A fitted model's guesses for materials that may not exist

Q: What does ML-HSE give for MoO(WO4) [P-1]?
A: The predicted band gap is 0.24 eV.

Q: What does ML-r²SCAN give for a single Mn ↔ Zr site swap in LaZr2Mn4Ga9Ag3 [Pmm2] (charge: 0)?
A: The energy to exchange two nearby atoms is 0.76 eV.